- Sr8Al3Pt3Rh2 (space group Pmma): ML-DFT (r2SCAN) resistivity at 300 K 63 μΩ cm
- CsKVS3 (space group C2/m, no. 12): ML-r2SCAN+rVV10 energy of formation -1.39 eV per atom
- junction between Zn0.25Mg0.75S0.4375Te0.5625 and Sn0.09375Si0.90625 on a (001) GaSb substrate: ML-HSE06+SOC (remark: this method failed a lab check) electron barrier from the first layer into the second -1.17 eV
- Sc2Pd (space group I4/mmm, no. 139), (1 1 0) surface: ML-RPBE adsorption energy of C by RPBE 0.60 eV
- Ru(0001)–YTaO4(−111) (M′-fergusonite type) interface: ML-r2SCAN+rVV10 with HSE06 band edges electron barrier 1.98 eV
- YVTcWO7 (space group R3, no. 146), interstitial O diffusion, ion charge: -2, path: the easiest: ML-r2SCAN+U on a learned potential's paths migration barrier 0.81 eV
- SrPtO3 (space group Cmcm, no. 63), at T = 300 K: ML-DFT (r2SCAN) isotopically pure lattice thermal conductivity 28.5 W/(m K)
- Na3CuNb4O12 (space group R-3, no. 148): ML-DFT (r2SCAN) shear modulus 38.2 GPa
- HfZrGe2Pd (space group P-1, no. 2), (0 2 -1) surface: ML-DFT (r2SCAN) work function 4.25 eV
- SrBAsO5 (space group P3221, no. 154), (10-12) surface: ML-DFT (r2SCAN) ionization potential 6.97 eV
- SrCd2S3 (space group Immm), (103) surface: ML-DFT (r2SCAN) ionization potential 5.07 eV
- Nb3Au2–InP(110) interface: ML-DFT (r2SCAN) interface energy 0.22 J/m²
- Zn(0001)–ZrO2-terminated BaZrO3(001) (cubic perovskite type) interface: ML-r2SCAN+rVV10 (remark: this method failed a lab check) work of separation 0.78 J/m²
- amorphous Sn75Zn14Ga6Zr5 oxide: ML-r2SCAN+rVV10 (remark: a learned potential made the glass) formation energy -1.83 eV/atom
- junction between Cd0.8125Mg0.1875S0.8125Te0.1875 and Ga0.625Al0.375As on a (001) InP substrate: ML-HSE06+SOC (remark: this method failed a lab check) electron barrier from the first layer into the second 0.43 eV
- NdLiO2 (space group R-3m, no. 166): ML-DFT (r2SCAN) (remark: without LO-TO splitting) top optical phonon 567 cm⁻¹